Estimates, from a fitted model

# ML-estimated nanoindentation hardness [GPa]; ML-estimated bulk modulus [GPa]
Si1.02S1.96O0.04 2.2 17.5
Pt4.25Sn0.75Se4 3.5 97
CrCoNiAu 2.4 165
ScRh3B0.35C0.65 6.9 221
GaAu3 (space group Cmcm) 2.0 128
BaAl6ZnAu3 6.2 90
Ti0.82Ta0.07V0.03Al1.08 4.3 115
NaHoGe 3.6 51
Sc0.95Y0.05 0.8 56
CrAsS 4.8 60
Tb0.87Ta0.13 0.9 45.2
Fe2PbO4 3.7 72
Ta0.1Er0.0656Ti0.7544Al1.08 4.8 113
Ca1.9Te0.1PdO4 7.4 128
Sc3Al5O12 17 201
GeTi3 9 119
Na2Sn (space group C222_1) 1.3 21.2
YFeCoPd 4.2 115
Al4C5PtZr 13 184
Co2CuSn 4.5 163
SrCaCu0.5Pd1.5As2 3.7 66
ScRh3Cd0.9C0.1 5.1 172
Ta0.95Re0.05 2.6 210
GeO2Rh2 (space group I4/mmm) 9 202
Na2.1Ag4.9PS6 1.2 39.4
MgTbNa3 0.67 15.5
FeTe0.88S0.12 1.9 36.5
Ta3Ge4 8 177
CoSiPt 7.7 232
Ta0.9Mo0.1C 23 344
Nb0.94Mo0.06 1.7 178
GaP6 6.2 43.3